Surrogate-model predictions

With surrogate r2SCAN+rVV10, we obtain for a hexagonal Ti2GaN (10-10)/tetragonal RuO2 (100) stack a work of separation of 2.85 J/m².

With surrogate r2SCAN+rVV10, we obtain for a hexagonal Ti2AlN (0001)/tetragonal ZnSiAs2 (110) stack (remark: this method failed a lab check: work of separation) a work of separation of 3.15 J/m².

With surrogate r2SCAN+rVV10, we obtain for Fm-3m HfC(100) on F-43m InP(100) (remark: this method failed a lab check: work of separation) a work of separation of 1.86 J/m².

With surrogate r2SCAN+rVV10, we obtain for W (110) deposited on SnO2 (100) (remark: this method failed a lab check: a work of adhesion's change between two substrates) a work of separation of 3.36 J/m².

With surrogate r2SCAN+rVV10, we obtain for a cubic Li (111)/cubic SrPd2 (111) stack a work of separation of 1.76 J/m².

Calculations on I4/m Nb21S8(110) on P6322 Ni3N(11-21) with surrogate r2SCAN+rVV10 yield a work of separation of 4.44 J/m².

Calculations on a tetragonal Bi2O2Se (101)/tetragonal Pb2ZrTiO6 (110) [perovskite (100)] stack with surrogate r2SCAN+rVV10 yield a work of separation of 0.92 J/m².

With surrogate r2SCAN+rVV10, we obtain for a hexagonal Zr2InN (0001)/cubic Mg2Si (111) stack (remark: this method failed a lab check: work of separation) a work of separation of 2.09 J/m².

Calculations on a cubic Ca (110)/cubic HoMg (100) stack with surrogate r2SCAN+rVV10 yield a work of separation of 1.45 J/m².

Calculations on Ccce AuSn4(010) on Fd-3m YPt2(111) with surrogate r2SCAN+rVV10 yield a work of separation of 2.22 J/m².

Calculations on a cubic VH2 (110)/cubic Ti3AlC (110) stack with surrogate r2SCAN+rVV10 yield a work of separation of 4.88 J/m².

Calculations on Os (0001) deposited on Ti2N (101) with surrogate r2SCAN+rVV10 (remark: this method has passed no lab check, and failed one on pairs that react) yield a work of separation of 4.03 J/m².

With surrogate r2SCAN+rVV10, we obtain for a tetragonal CuAu (001)/tetragonal BaCu2O2 (101) stack (remark: this method failed a lab check: work of separation) a work of separation of 1.38 J/m².

With surrogate r2SCAN+rVV10, we obtain for P-3m1 Ta2C(01-11) on Fm-3m Rh(111) a work of separation of 4.99 J/m².

With surrogate r2SCAN+rVV10, we obtain for an orthorhombic Ag3Sn (100)/hexagonal MoTe2 (0001) stack (remark: this method failed a lab check: work of separation) a work of separation of 0.62 J/m².

With surrogate r2SCAN+rVV10, we obtain for a cubic ScS (100)/cubic MgCu2 (100) stack a work of separation of 1.3 J/m².